# Neural-network predictions for materials that may not exist (not calculations)

We ran ML-r²SCAN+rVV10 on TaNiSbTe4 in P4/nnc and found that its ω_max is 228 cm^-1.
We ran ML-r²SCAN+rVV10 on RaSr2CaSb2O in I4mm and found that its ω_max is 358 cm^-1.
When AgVO2F2 in P21/m is calculated with ML-r²SCAN+U, the ω_max is 1019 cm^-1.
When Ag3Co2F7 in C2 is calculated with ML-r²SCAN+U, the ω_max is 491 cm^-1.